Output of a DFT surrogate (not first-principles results).

| formula | space group | case | theory | remark | transition level above valence band (+1/0) [eV] |
|---|---|---|---|---|---|
| Fr3NbF8 | C2/m, no. 12 | Nb interstitial | ML-r2SCAN with HSE06 band edges | further charges may be stable | 4.80 |
| ZnGeAs2 (zinc germanium diarsenide) | I-42d, no. 122 | As antisite on the Zn site | ML-DD-RSH-CAM | further charges may be stable | 0.98 |
| Cd3BeSe4 | P-43m, no. 215 | F at the Se position | ML-r2SCAN+rVV10 with HSE06 band edges | further charges may be stable | 1.64 |
| SnS2 (tin(IV) sulfide) | R-3m, no. 166 | Cl at the S position | ML-DD-RSH-CAM | further charges may be stable | 2.45 |
| Ag2InAlO4 | P-3m1, no. 164 | Mg at the Ag position | ML-HSE06 | further charges may be stable | 1.96 |
| AgGaSe2 (silver gallium diselenide) | I-42d, no. 122 | Ga interstitial | ML-HSE06 | further charges may be stable | 1.44 |
| ZrSn15S32 | R-3m, no. 166 | Sn interstitial | ML-HSE06 | further charges may be stable | 1.76 |
| C3H10N10O | P-1, no. 2 | C interstitial | ML-r2SCAN+rVV10 with HSE06 band edges | further charges may be stable | 1.93 |
| ordered In0.25Al0.75N | Cm, no. 8 | Al interstitial | ML-r2SCAN with HSE06 band edges | further charges may be stable | 3.35 |
| AlSi3N5 | R3m, no. 160 | O at the N position | ML-r2SCAN with HSE06 band edges | further charges may be stable | 3.79 |
| Bi2Se3 | R-3m | Zr on Bi's site | ML-DD-RSH-CAM | further charges may be stable | 0.74 |
| PbGe3O8 | P3c1, no. 158 | O interstitial | ML-r2SCAN with HSE06 band edges | further charges may be stable | 1.44 |
| Mg2HgCdS4 | I-42m | Al on Mg's site | ML-r2SCAN with HSE06 band edges | further charges may be stable | 2.55 |
| Tm2Sc7BiS3O12 | R-3, no. 148 | Bi interstitial | ML-r2SCAN with HSE06 band edges | further charges may be stable; 4f levels left out | 2.11 |
| Ge3Se2O | Cc, no. 9 | Se interstitial | ML-r2SCAN with HSE06 band edges | further charges may be stable | 0.16 |
| Si | Fd-3m | interstitial H | ML-r2SCAN with HSE06 band edges | further charges may be stable | 0.76 |